The numbers that follow are not calculations or measurements: all are machine-learned estimates of what the specified method would give. Some random noise has been added.

For the vacancy-centred Si2Zn2V cluster in diamond-cubic Ge (Fd-3m) (remark: all defects neutral), the total binding energy at the estimated HSE06 level of theory is 1.86 eV.
If estimated r2SCAN+rVV10 is used for O-terminated PtCoO₂(0001) covered first with a sheet density of 1.3e15 N atoms per cm² and then with Ir(111) (remark: this method has passed no lab check, and failed one on pairs that react), the resulting relaxed separation energy per unit area is 0.3 J/m2.
With exchange and correlation described by estimated HSE06, the binding energy E_b for neutral defects (positive means attraction) for the (Ta(i)–Sr(Ge)) defect complex in zinc-blende Si0.5Ge0.5 (F-43m, no. 216, ordered mixed crystal) is 2.4 eV.
System: an interface holding a sheet density of 8.7e14 Cl atoms per cm² between Be(0001) and B-terminated TaB₂(0001) (remark: not checked against measurements); functional: estimated r²SCAN; interfacial work of separation (both surfaces relaxed, impurity retained by the one that binds it more strongly): 0.23 J/m2.
What does estimated HSE06 give for the binding energy Eb (neutral pair from neutral constituents, > 0 is attractive) of the Ni(i)–S(Ge) center in α-germanium? 1.1 eV.
Question: For interstitial Hf at the interface of SiGe(110) with an overlayer of Nb (remark: an idealized interface), what is the segregation energy (negative when the best interface site is more stable than a site inside the semiconductor) in estimated r²SCAN? Answer: -4.1 eV.
With the estimated r²SCAN functional, the interface segregation energy (lowest-energy interface site minus semiconductor bulk site) for Be on a host lattice site at the plane of contact between YPb₂ and SiGe(110) (remark: an idealized interface) works out to -0.9 eV.
Result for a defect pair of a C-for-Ga substitution and a La-for-Ga substitution in alpha-GaN, estimated HSE06 level, binding energy E_b (positive means attraction) for neutral pair from neutral constituents: 1.49 eV.
This section concerns a substitutional Bi atom placed at the Gd₅Si₃ (relaxed from COD 1533596)-on-Si(111) interface (remark: an idealized interface), whose segregation energy (minimum dopant energy over interface sites minus its energy within the semiconductor) in estimated r²SCAN is -2.08 eV.
